Surrogate-model predictions

{"formula": "Yb(100)/Pd(111) interface", "xc": "surrogate r²SCAN+rVV10", "interface separation energy [J/m^2]": 3.63}
{"formula": "Sm(0001)/CdAs2(100) interface", "xc": "surrogate r²SCAN+rVV10", "remark": "this method failed a lab check: work of separation", "interface separation energy [J/m^2]": 2.05}
{"formula": "PdSi(101)/La4O4Se3(100) interface", "xc": "surrogate r²SCAN+rVV10", "remark": "this method failed a lab check: work of separation", "interface separation energy [J/m^2]": 0.69}
{"formula": "β-W(111)/YNi2(100) interface", "xc": "surrogate r²SCAN+rVV10", "interface separation energy [J/m^2]": 4.39}
{"formula": "Pd(111)/MgF2(101)", "xc": "surrogate r²SCAN+rVV10", "remark": "this method failed a lab check: a work of adhesion's change between two substrates", "work of interfacial separation per unit area [J/m^2]": 0.61}
{"formula": "Al(111)/TiGe2(001) interface", "xc": "surrogate r²SCAN+rVV10", "interface separation energy [J/m^2]": 2.5}
{"formula": "P63/mmc Nb2GaC(0001) on Pnnm RuP2(101)", "xc": "surrogate r²SCAN+rVV10", "remark": "this method failed a lab check: work of separation", "interface separation energy [J/m^2]": 4.61}
{"formula": "BeTe(110)/MgAs4(100) interface", "xc": "surrogate r²SCAN+rVV10", "interface separation energy [J/m^2]": 0.58}
{"formula": "Ag2F(10-10)/Sb2TeSe2(0001) interface", "xc": "surrogate r²SCAN+rVV10", "remark": "this method failed a lab check: work of separation", "interface separation energy [J/m^2]": 0.61}
{"formula": "Cmcm ZrSi(010) on I4/mmm TiAl3(112)", "xc": "surrogate r²SCAN+rVV10", "interface separation energy [J/m^2]": 3.23}
{"formula": "TiSi2(010) (Cmcm)/HoRh(100) interface", "xc": "surrogate r²SCAN+rVV10", "interface separation energy [J/m^2]": 4.53}
{"formula": "Ru(10-11)/ZrRh3(111) interface", "xc": "surrogate r²SCAN+rVV10", "interface separation energy [J/m^2]": 5.38}
{"formula": "Re(10-10)/Pd4S(100) interface", "xc": "surrogate r²SCAN+rVV10", "interface separation energy [J/m^2]": 4.27}
{"formula": "TaB2(10-12)/NiF2(110) interface", "xc": "surrogate r²SCAN+rVV10", "remark": "this method failed a lab check: work of separation", "interface separation energy [J/m^2]": 1.66}
{"formula": "NiCl2(0001)/CaSO4(001) interface", "xc": "surrogate r²SCAN+rVV10", "interface separation energy [J/m^2]": 0.24}
{"formula": "F-43m SiC(110) on R-3c Ga2O3(01-12)", "xc": "surrogate r²SCAN+rVV10", "interface separation energy [J/m^2]": 2.79}
{"formula": "Ta5Si3(110)/GaAsO4(01-12) interface", "xc": "surrogate r²SCAN+rVV10", "remark": "this method failed a lab check: work of separation", "interface separation energy [J/m^2]": 3.23}
{"formula": "LaOBr(001)/ScAuSn(100) interface", "xc": "surrogate r²SCAN+rVV10", "interface separation energy [J/m^2]": 0.34}
{"formula": "PdHg(111)/cubic ZrO2(111) interface", "xc": "surrogate r²SCAN+rVV10", "remark": "this method failed a lab check: work of separation", "interface separation energy [J/m^2]": 0.81}
{"formula": "P(010)/BeO(10-10) interface", "xc": "surrogate r²SCAN+rVV10", "interface separation energy [J/m^2]": 0.39}
{"formula": "TiSi2(010) (Fddd)/MoSi2(101) interface", "xc": "surrogate r²SCAN+rVV10", "interface separation energy [J/m^2]": 2.9}
{"formula": "Fm-3m Al(111) on P21/c Co2Al9(101)", "xc": "surrogate r²SCAN+rVV10", "interface separation energy [J/m^2]": 2.6}
{"formula": "CdTe(100)/NiO(100) interface", "xc": "surrogate r²SCAN+rVV10", "interface separation energy [J/m^2]": 0.64}
{"formula": "Pm-3m VRh3(111) on P4/mbm RbAlF4(100)", "xc": "surrogate r²SCAN+rVV10", "remark": "this method failed a lab check: work of separation", "interface separation energy [J/m^2]": 0.51}
{"formula": "Pm-3m CoAl(100) on I4/mcm CuAl2(110)", "xc": "surrogate r²SCAN+rVV10", "interface separation energy [J/m^2]": 5.56}
{"formula": "AuSn4(010)/ZrN(100) interface", "xc": "surrogate r²SCAN+rVV10", "interface separation energy [J/m^2]": 1.47}
{"formula": "NiTe2(0001)/Zr(10-11) interface", "xc": "surrogate r²SCAN+rVV10", "interface separation energy [J/m^2]": 2.59}
{"formula": "Ir2Si(001)/WC(10-11) interface", "xc": "surrogate r²SCAN+rVV10", "interface separation energy [J/m^2]": 4.67}
{"formula": "V3B4(112)/PrOCl(001) interface", "xc": "surrogate r²SCAN+rVV10", "remark": "this method failed a lab check: work of separation", "interface separation energy [J/m^2]": 0.51}
{"formula": "F-43m CuCl(110) on I4/mmm Ba2HfS4(001)", "xc": "surrogate r²SCAN+rVV10", "interface separation energy [J/m^2]": 0.57}
{"formula": "Pnma PtSi(100) on P4/mmm PdHg(101)", "xc": "surrogate r²SCAN+rVV10", "interface separation energy [J/m^2]": 2.37}
{"formula": "Pnma IrSi(011) on Pnma PtSi(011)", "xc": "surrogate r²SCAN+rVV10", "interface separation energy [J/m^2]": 3.69}